Surrogate-model predictions

{"formula": "Ni(111) [Fm3̄m]/La₂O₂Se(0001) [P3̄m1] stack", "xc": "ML-estimated r2SCAN+rVV10", "remark": "this method failed a lab check: work of separation", "work of separation [J/m2]": 1.33}
{"formula": "ScPt₃(100) [Pm3̄m]/LiPd(101̄0) [P6̄m2] stack", "xc": "ML-estimated r2SCAN+rVV10", "work of separation [J/m2]": 3.49}
{"formula": "ScPt₃(111) [Pm3̄m]/AgScO₂(0001) [R3̄m] stack", "xc": "ML-estimated r2SCAN+rVV10", "remark": "this method failed a lab check: work of separation", "work of separation [J/m2]": 2.72}
{"formula": "Bi₂Te₃(0001) [R3̄m]/CsH(100) [Fm3̄m] stack", "xc": "ML-estimated r2SCAN+rVV10", "work of separation [J/m2]": 0.25}